Neural-network predictions for materials that may not exist.

[ML-r2SCAN+rVV10 with HSE06 band edges] Fd-3m MgRh2O4(100) on I4/m Ba2CaWO6(001): VBO (film − the substrate) = 0.77 eV